Estimated by a model fitted to DFT

With ML-estimated hybrid DFT (HSE06), we obtain for Ti substituting for Hf complexed with vanadium in an interstitial position in monoclinic HfO<sub>2</sub> (space group #14) (remark: shallow levels aren't counted) a (2−/3−) level relative to the valence band maximum of 5.68 eV.

With surrogate HSE06, we obtain for a Ge_Si substitution paired with a H_i interstitial in 4H-SiC a fixed-charge binding energy (q = -1) of -0.02 eV.